Estimated by a model fitted to DFT

crystal  space group  system  method  binding energy for all-neutral constituents [eV]
wurtzite GaN  P63mc  Sn at a site normally held by Ga immediately neighbouring the Y-on-Ga substitution  estimated HSE06  -0.03